Estimated by a model fitted to DFT

{"formula": "hexagonal La2O3", "sg": "P-3m1", "case": "Ga-on-La substitution paired with a Te-on-O substitution", "xc": "estimated DFT-HSE06", "remark": "shallow levels aren't counted", "transition level below conduction band (0/-2) [eV]": 0.84}
{"formula": "bixbyite In2O3", "sg": "Ia-3", "case": "Na-on-In substitution paired with a Na-on-In substitution", "xc": "ML-DFT-HSE06", "remark": "shallow levels aren't counted", "transition level above valence band (-3/-4) [eV]": 2.33}
{"formula": "diamond-cubic Ge", "case": "Te on a lattice site paired with the Cl interstitial", "xc": "surrogate DFT-HSE06", "binding energy (positive if they attract) (Te_Ge(+2) + Cl_i(0) → Te_Ge–Cl_i(+2)) [eV]": 0.08}
{"formula": "rutile SnO2", "case": "Mg-on-Sn substitution paired with the Na interstitial", "xc": "ML-estimated DFT-HSE06", "remark": "shallow levels aren't counted", "transition level above valence band (+1/0) [eV]": 0.57}
{"formula": "rhombohedral LaAlO3", "sg": "R-3c", "case": "P-on-Al substitution paired with a Sr-on-La substitution", "xc": "ML-DFT-HSE06", "binding energy (positive if they attract) (between neutral defects) [eV]": 4.05}
{"formula": "β-Ga2O3", "case": "Ga-vacancy-assisted migration of Ga-site Ba, charge state -4", "xc": "surrogate DFT-r2SCAN", "migration barrier [eV]": 2.42}
{"formula": "alpha-quartz SiO2", "sg": "P3221", "case": "P-on-O substitution paired with the Li interstitial", "xc": "surrogate DFT-HSE06", "binding energy (positive if they attract) (Fermi level at the valence band's top) [eV]": -1.48}
{"formula": "wurtzite BeO", "case": "Be-vacancy-assisted migration of Be-site Sc, charge state -1", "xc": "ML-predicted DFT-HSE06", "migration barrier [eV]": 2.25}
{"formula": "2H-WSe2", "sg": "P63/mmc", "case": "interstitial O next to interstitial O", "xc": "ML-predicted DFT-HSE06", "remark": "shallow levels aren't counted", "transition level above valence band (0/-2) [eV]": 1.22}
{"formula": "tetragonal SrTiO3", "case": "migration of the W interstitial, charge state +3", "xc": "ML-predicted DFT-HSE06", "migration barrier [eV]": 2.24}
{"formula": "2H-MoS2", "sg": "P63/mmc", "case": "Li-on-Mo substitution paired with a Ti-on-Mo substitution", "xc": "ML-estimated DFT-HSE06", "binding energy (positive if they attract) (Li_Mo(0) + Ti_Mo(-1) → Li_Mo–Ti_Mo(-1)) [eV]": 0.89}
{"formula": "wurtzite GaN", "sg": "P63mc", "case": "Y-on-Ga substitution paired with the H interstitial", "xc": "ML-estimated DFT-HSE06", "remark": "shallow levels aren't counted", "transition level above valence band (+1/-1) [eV]": 2.83}
{"formula": "HfZrO4", "sg": "Pc", "case": "O on Zr's site next to interstitial Co, an ordered alloy", "xc": "surrogate DFT-HSE06", "remark": "shallow levels aren't counted", "transition level above valence band (+1/0) [eV]": 2.77}
{"formula": "sinoite (Si2N2O)", "case": "Al-on-Si substitution paired with a Te-on-O substitution", "xc": "ML-DFT-HSE06", "remark": "shallow levels aren't counted", "transition level above valence band (-1/-3) [eV]": 6.49}
{"formula": "monoclinic HfO2", "sg": "P21/c", "case": "Na on Hf's site next to interstitial Li", "xc": "estimated DFT-HSE06", "binding energy (positive if they attract) (Na_Hf(-1) + Li_i(+1) → Na_Hf–Li_i(0)) [eV]": 0.84}
{"formula": "4H-SiC", "case": "Ag-on-Si substitution paired with a Sb-on-Si substitution", "xc": "ML-DFT-HSE06", "remark": "shallow levels aren't counted", "transition level above valence band (+1/0) [eV]": 0.52}